Surrogate-model predictions

Calculations on an orthorhombic Nb5B6(010)/β-WP2(010) stack with surrogate r²SCAN+rVV10 yield a work of separation of 3.8 J/m².
With surrogate r²SCAN+rVV10, we obtain for a rock-salt InTe(111)/cubic Ca(111) stack a work of separation of 2 J/m².
Calculations on Pm-3m PdCu3(110) on P4/nmm NdOBr(001) with surrogate r²SCAN+rVV10 (remark: this method failed a lab check: work of separation) yield a work of separation of 0.5 J/m².
With surrogate r²SCAN+rVV10, we obtain for a cubic Rb2SnCl6(100)/rhombohedral RbSmSe2(0001) stack a work of separation of 0.4 J/m².
With surrogate r²SCAN+rVV10, we obtain for a cubic ScN(100)/tetragonal GeO2(100) stack a work of separation of 0.8 J/m².
With surrogate r²SCAN+rVV10, we obtain for a fcc Co(110)/trigonal Nd2O2Se(0001) stack (remark: this method failed a lab check: work of separation) a work of separation of 1.7 J/m².
With surrogate r²SCAN+rVV10, we obtain for a hexagonal BN(0001)/orthorhombic Ca2Si(100) stack a work of separation of 0.3 J/m².
With surrogate r²SCAN+rVV10, we obtain for a Pb(001)/ZnO(10−10) (wurtzite structure) stack (remark: this method failed a lab check: a work of adhesion's change between two substrates) a work of separation of 0.7 J/m².
With surrogate r²SCAN+rVV10, we obtain for a hcp Er(10-11)/fcc Ac(111) stack a work of separation of 1.8 J/m².
Calculations on P63/mmc Pt2Si3(0001) on P-3m1 Co2AlSi2(11-20) with surrogate r²SCAN+rVV10 yield a work of separation of 2.7 J/m².
With surrogate r²SCAN+rVV10, we obtain for a hexagonal Ta5N6(0001)/hexagonal BeO(10-10) stack (remark: this method failed a lab check: work of separation) a work of separation of 2 J/m².
With surrogate r²SCAN+rVV10, we obtain for Pm-3m TiRe(100) on Cmcm InBr(010) (remark: this method failed a lab check: work of separation) a work of separation of 1.6 J/m².
With surrogate r²SCAN+rVV10, we obtain for Fm-3m Pt(100) on I-42d AgGaTe2(103) (remark: this method failed a lab check: work of separation) a work of separation of 2.8 J/m².
With surrogate r²SCAN+rVV10, we obtain for an orthorhombic MoP2(111)/tetragonal TaP(001) stack a work of separation of 4.4 J/m².
Calculations on a fcc Au(110)/orthorhombic NbB(001) stack with surrogate r²SCAN+rVV10 yield a work of separation of 3.2 J/m².
Calculations on a Pt3Sn(111)/SrO(001) (rock salt structure) stack with surrogate r²SCAN+rVV10 (remark: this method failed a lab check: a work of adhesion's change between two substrates) yield a work of separation of 1.1 J/m².